Values estimated by a neural network.

La-Ni-Ga compound La3Ni7Ga4 (space group C2/m, no. 12)
functional: ML-r²SCAN
predicted band-gap energy: 0.00 eV

tantalum vanadium oxide Ta2V3O8 (space group C2/m, no. 12)
functional: ML-r2SCAN+U and HSE06
static dielectric constant: 11.8

potassium magnesium vanadium chloride KMgVCl6 (space group P-31c, no. 163)
functional: ML-r2SCAN+U+rVV10
CBM effective mass: 16.0 mₑ

nickel boride Ni5B3 (space group P-1, no. 2), B vacancy diffusion, path: the easiest
functional: ML-r2SCAN on a learned potential's paths
migration energy: 1.11 eV

strontium magnesium nitride Sr2MgN2 (space group I4/mmm, no. 139), V_N
functional: ML-HSE06
remark: further charges may be stable
ε(+1/0) − E_v: 1.47 eV

F-43m BP (111)A on F-43m TiNiSn (110)
functional: ML-r2SCAN+rVV10
remark: this method failed a lab check
work of separation: 3.09 J m-2

MnAl4B2O10 (space group P2_1/c, no. 14)
functional: ML-r2SCAN+U
CBM effective mass: 1.20 mₑ

ytterbium silver molybdenum oxide YbAgMo2O8 (space group I4/mmm, no. 139), O vacancy diffusion, ion charge: -2, path: the easiest
functional: ML-HSE06 on a learned potential's paths
migration energy: 0.60 eV

Sn (100) on MgSiN2 (100) (β-NaFeO2 type)
functional: ML-r2SCAN+rVV10 with HSE06 band edges
E_c − E_F at the interface: 3.16 eV

SiO2-Al2O3-TiO2 glass (19 mol% Al2O3 and 8.3 mol% TiO2, balance SiO2)
functional: ML-r²SCAN
remark: a learned potential made the glass
formation energy: -2.98 eV per atom

Ca2CdSeTe2 (space group Cmcm, no. 63)
functional: ML-DD-RSH-CAM with spin-orbit coupling
predicted band-gap energy: 2.62 eV

C15H12N6O3Zn (space group P-1, no. 2)
functional: ML-r2SCAN+rVV10
E_form: -0.14 eV per atom